{"compound": "MnAs2Te4 bilayer", "method": "ML-r2SCAN+rVV10", "remark": "this method failed a lab check", "work of separation W_sep [J/m2]": 0.332}
{"compound": "Re3As4Te3", "space_group": "Im-3m", "method": "ML-HSEsol", "remark": "without LO-TO splitting", "highest Γ-point phonon frequency [1/cm]": 262}
{"compound": "amorphous NbTaO5 on monolayer MoTe2", "method": "ML-r2SCAN with hybrid band edges", "remark": "a learned potential made the glass; this method failed a lab check", "conduction band offset (NbTaO5 minus MoTe2) [eV]": -0.03}
{"compound": "OsZn4Ti3Sr3", "space_group": "P4/mmm", "method": "ML-r²SCAN", "estimated band gap [eV]": 0.00}